Estimated by a model fitted to DFT

Formula & Theory & Remark & Result \\
\hline
Im$\bar{3}$m W(110)/Fm$\bar{3}$m HoTe(100) & ML-predicted r2SCAN+rVV10 & - & separation work 2.2 J m⁻² \\
Fm$\bar{3}$m Pd(100)/P6/mmm YbSi$_2$(11$\bar{2}$1) & ML-predicted r2SCAN+rVV10 & - & separation work 4.35 J m⁻² \\
P42/mnm MoO2(101) on P63/m Ti3Se4(10-10) & ML-predicted r2SCAN+rVV10 & - & separation work 2.09 J m⁻² \\
Cmcm LaRh(010)/Pm$\bar{3}$m BaMoO$_3$(111) & ML-predicted r2SCAN+rVV10 & - & separation work 2.28 J m⁻² \\
C2/m Nb$_6$C$_5$(021)/Fm$\bar{3}$m NaCl(100) & ML-predicted r2SCAN+rVV10 & this method failed a lab check: work of separation & separation work 0.67 J m⁻² \\
Fm$\bar{3}$m CoSi$_2$(111)/P$\bar{3}$m1 MgBr$_2$(0001) & ML-predicted r2SCAN+rVV10 & this method failed a lab check: work of separation & separation work 0.32 J m⁻² \\
P6$_3$/mmc Lu(0001)/P6$_3$/mmc Ho(10$\bar{1}$1) & ML-predicted r2SCAN+rVV10 & - & separation work 2.42 J m⁻² \\
MgB-ended MgB$_2$(10$\bar{1}$4) with an Os(0001) overlayer & ML-predicted r2SCAN+rVV10 & this method has passed no lab check, and failed one on pairs that react & ideal work of separation (W$_{sep}$) 3.43 J m⁻² \\
Pm$\bar{3}$n W(100)/Fm$\bar{3}$m KBr(110) & ML-predicted r2SCAN+rVV10 & this method failed a lab check: work of separation & separation work 0.63 J m⁻² \\
Fm$\bar{3}$m Fe$_3$Al(111)/Fm$\bar{3}$m Pd(111) & ML-predicted r2SCAN+rVV10 & - & separation work 4.07 J m⁻² \\
P6$_3$/mmc TaS$_2$(0001)/I222 Ag$_2$BaSnS$_4$(001) & ML-predicted r2SCAN+rVV10 & this method failed a lab check: work of separation & separation work 0.3 J m⁻² \\
Pm$\bar{3}$m HoTl(111)/Pm$\bar{3}$m SrMg(111) & ML-predicted r2SCAN+rVV10 & - & separation work 1.72 J m⁻² \\
P63/mmc Zr(10-10) on R-3m RbTbSe2(10-11) & ML-predicted r2SCAN+rVV10 & this method failed a lab check: work of separation & separation work 1.39 J m⁻² \\
P6$_3$/mmc Nb$_2$AlC(0001)/R$\bar{3}$m RbYS$_2$(0001) & ML-predicted r2SCAN+rVV10 & this method failed a lab check: work of separation & separation work 0.37 J m⁻² \\
Fm$\bar{3}$m LaSe(100)/P6$_3$/mmc LiO(10$\bar{1}$2) & ML-predicted r2SCAN+rVV10 & this method failed a lab check: work of separation & separation work 3.99 J m⁻² \\
R$\bar{3}$m Bi(0001)/P6/mmm YCu$_5$(0001) & ML-predicted r2SCAN+rVV10 & - & separation work 1.26 J m⁻² \\
P6$_3$/mmc Zr(0001)/Fm$\bar{3}$m VH$_2$(111) & ML-predicted r2SCAN+rVV10 & - & separation work 3.21 J m⁻² \\
I23 Bi$_{12}$SiO$_{20}$(110)/Pm$\bar{3}$m KMgF$_3$(110) & ML-predicted r2SCAN+rVV10 & - & separation work 0.49 J m⁻² \\
Pm$\bar{3}$m TmMg(100)/P$\bar{3}$m1 MgCl$_2$(0001) & ML-predicted r2SCAN+rVV10 & this method failed a lab check: work of separation & separation work 0.35 J m⁻² \\
Al(111) on V2O5(001) (shcherbinaite structure) & ML-predicted r2SCAN+rVV10 & this method failed a lab check: a work of adhesion's change between two substrates & ideal work of separation (W$_{sep}$) 2.5 J m⁻² \\
Fd$\bar{3}$m Si(100)/F$\bar{4}$3m AlAs(110) & ML-predicted r2SCAN+rVV10 & - & separation work 1.57 J m⁻² \\
P$\bar{3}$m1 Co$_2$AlSi$_2$(0001)/Pm$\bar{3}$m Cu$_3$Au(111) & ML-predicted r2SCAN+rVV10 & - & separation work 2.81 J m⁻² \\
Pm$\bar{3}$m PrHg(100)/F$\bar{4}$3m AlAs(110) & ML-predicted r2SCAN+rVV10 & this method failed a lab check: work of separation & separation work 1.88 J m⁻² \\
P6$_3$/mmc BN(0001)/R$\bar{3}$ MgPSe$_3$(0001) & ML-predicted r2SCAN+rVV10 & - & separation work 0.32 J m⁻² \\
P6$_3$/mmc Ti(0001)/Pm$\bar{3}$m ScPt(111) & ML-predicted r2SCAN+rVV10 & - & separation work 3.8 J m⁻² \\
Fm$\bar{3}$m Ca(100)/Pm$\bar{3}$m PrCd(111) & ML-predicted r2SCAN+rVV10 & - & separation work 1.41 J m⁻² \\
P$\bar{4}$3m Cu$_3$NbSe$_4$(100)/P4/nmm SrHCl(001) & ML-predicted r2SCAN+rVV10 & - & separation work 0.56 J m⁻² \\
P-3m1 Ta2C(10-10) on Cmcm TaB(010) & ML-predicted r2SCAN+rVV10 & - & separation work 6.29 J m⁻² \\
I4/m Hf$_5$Te$_4$(110)/P6$_3$/mmc Pm(0001) & ML-predicted r2SCAN+rVV10 & - & separation work 1.76 J m⁻² \\
Pm$\bar{3}$m ScPt(111)/F$\bar{4}$3m GaAs(111)A & ML-predicted r2SCAN+rVV10 & this method failed a lab check: work of separation & separation work 2.25 J m⁻² \\
Fm$\bar{3}$m ThSe(100)/I4/mmm ZrAl$_3$(001) & ML-predicted r2SCAN+rVV10 & - & separation work 2.29 J m⁻² \\
Fm$\bar{3}$m Cu(100)/P6$_3$mc CdSe(10$\bar{1}$0) & ML-predicted r2SCAN+rVV10 & this method failed a lab check: work of separation & separation work 1.23 J m⁻² \\